Machine-learning estimates, not calculations

Task: estimate the estimated HSE result for C on Ga's site next to Mo on Ga's site in wurtzite GaN (space group P63mc).
Answer: binding energy (positive if they attract) (C_Ga(+1) + Mo_Ga(+3) → C_Ga–Mo_Ga(+4)) -0.38 eV

Task: estimate the ML-predicted HSE result for a complex of substitutional Ga on the O site and substitutional Sn on the Cu site in Cu2O (copper oxide) (space group Pn-3m).
Answer: binding energy (positive if they attract) (Ga_O(-1) + Sn_Cu(+1) → Ga_O–Sn_Cu(0)) 1.28 eV

Q: What does ML-estimated HSE give for B on Si's site next to F on C's site in 4H-SiC (space group P63mc)?
A: The binding energy (positive if they attract) (between neutral defects) is 4.21 eV.

Q: What does ML-HSE give for La on Hf's site next to interstitial Be in monoclinic HfO2 (space group P21/c)?
A: The binding energy (positive if they attract) (La_Hf(-1) + Be_i(0) → La_Hf–Be_i(-1)) is 0.29 eV.

Task: estimate the ML-estimated HSE result for a complex of substitutional Ag on the Al site and substitutional C on the Al site in corundum (Al2O3).
Answer: binding energy (positive if they attract) (Ag_Al(-1) + C_Al(+1) → Ag_Al–C_Al(0)) 1.45 eV

Task: estimate the ML-predicted HSE result for O on Zn's site next to interstitial Li in wurtzite ZnO (space group P63mc).
Answer: binding energy (positive if they attract) (Fermi level at the valence band's top) -0.36 eV

Task: estimate the ML-HSE result for a complex of substitutional C on the O site and substitutional Y on the La site in hexagonal La2O3 (space group P-3m1).
Answer: binding energy (positive if they attract) (Fermi level at mid-gap) 0.55 eV

Task: estimate the ML-estimated HSE result for a complex of Cr in an interstitial position and Na in an interstitial position in 2H-MoS2 (space group P63/mmc).
Answer: binding energy (positive if they attract) (Cr_i(+1) + Na_i(+1) → Cr_i–Na_i(+2)) -0.29 eV

Task: estimate the ML-predicted HSE result for a complex of substitutional Ga on the Zr site and substitutional Zn on the Zr site in baddeleyite (ZrO2).
Answer: binding energy (positive if they attract) (between neutral defects) 1.15 eV

Task: estimate the ML-predicted HSE result for S on As's site next to interstitial Na in CuAu-I ordered InGaAs2 (space group P-4m2) (an ordered alloy).
Answer: binding energy (positive if they attract) (Fermi level at the valence band's top) -0.41 eV

Q: What does estimated HSE give for a complex of substitutional N on the O site and substitutional W on the Ge site in alpha-quartz GeO2 (space group P3121)?
A: The binding energy (positive if they attract) (N_O(0) + W_Ge(+1) → N_O–W_Ge(+1)) is 2.45 eV.

Task: estimate the ML-predicted HSE result for a complex of Cl in an interstitial position and F in an interstitial position in bixbyite In2O3 (space group Ia-3).
Answer: binding energy (positive if they attract) (Cl_i(+1) + F_i(-1) → Cl_i–F_i(0)) 0.71 eV

Q: What does estimated HSE give for a complex of a substitutional S dopant and Cr in an interstitial position in Ge?
A: The binding energy (positive if they attract) (S_Ge(+1) + Cr_i(+1) → S_Ge–Cr_i(+2)) is 0.95 eV.

Task: estimate the ML-HSE result for Ge on C's site next to interstitial Cl in C (space group Fd-3m).
Answer: binding energy (positive if they attract) (Ge_C(0) + Cl_i(+1) → Ge_C–Cl_i(+1)) 0.12 eV

Q: What does ML-predicted HSE give for a complex of substitutional Al on the In site and substitutional Mg on the In site in InP (indium phosphide)?
A: The binding energy (positive if they attract) (Al_In(0) + Mg_In(-1) → Al_In–Mg_In(-1)) is -0.01 eV.

Task: estimate the surrogate HSE result for a complex of substitutional In on the Hf site and substitutional W on the Hf site in HfZrO4 (hafnium zirconium oxide) (space group Pc) (an ordered alloy).
Answer: binding energy (positive if they attract) (Fermi level at mid-gap) 0.48 eV

Q: What does ML-estimated HSE give for a complex of substitutional Fe on the Si site and substitutional Ga on the Si site in α-quartz SiO2?
A: The binding energy (positive if they attract) (Fermi level at the conduction band's bottom) is -1.11 eV.

Task: estimate the ML-predicted HSE result for a complex of a substitutional Pd dopant and Ni in an interstitial position in Si.
Answer: binding energy (positive if they attract) (Pd_Si(0) + Ni_i(0) → Pd_Si–Ni_i(0)) 0.5 eV

Q: What does estimated HSE give for a complex of substitutional Li on the Ga site and substitutional Sb on the Ga site in β-Ga2O3?
A: The binding energy (positive if they attract) (Fermi level at mid-gap) is 1.87 eV.

Task: estimate the estimated HSE result for a complex of substitutional B on the Sn site and substitutional Sb on the Sn site in cassiterite (SnO2).
Answer: binding energy (positive if they attract) (B_Sn(-1) + Sb_Sn(+1) → B_Sn–Sb_Sn(0)) 0.55 eV

Q: What does ML-estimated HSE give for a complex of substitutional Al on the Ga site and a Ga-on-Sb antisite defect in GaSb (gallium antimonide)?
A: The binding energy (positive if they attract) (Al_Ga(0) + Ga_Sb(-1) → Al_Ga–Ga_Sb(-1)) is 0.14 eV.

Q: What does surrogate HSE give for a complex of substitutional Ni on the W site and substitutional Se on the S site in 2H-WS2 (space group P63/mmc)?
A: The binding energy (positive if they attract) (Ni_W(-2) + Se_S(0) → Ni_W–Se_S(-2)) is 0.02 eV.

Task: estimate the estimated HSE result for a complex of substitutional Se on the O site and substitutional Ti on the Si site in zircon-type ZrSiO4.
Answer: binding energy (positive if they attract) (Se_O(+3) + Ti_Si(+1) + h⁺ → Se_O–Ti_Si(+5)) 1.28 eV

Task: estimate the surrogate HSE result for Re on Si's site next to Te on O's site in Si2N2O (space group Cmc21).
Answer: binding energy (positive if they attract) (Re_Si(+2) + Te_O(+1) → Re_Si–Te_O(+3)) 0.57 eV

Task: estimate the ML-predicted HSE result for a complex of an O vacancy defect and Mn in an interstitial position in cubic Y2O3 (space group Ia-3).
Answer: binding energy (positive if they attract) (Fermi level at the conduction band's bottom) 0.7 eV

Task: estimate the ML-estimated HSE result for Ag on Ga's site next to Si on Ga's site in zinc-blende GaP (space group F-43m).
Answer: binding energy (positive if they attract) (Ag_Ga(-1) + Si_Ga(+1) → Ag_Ga–Si_Ga(0)) 0.5 eV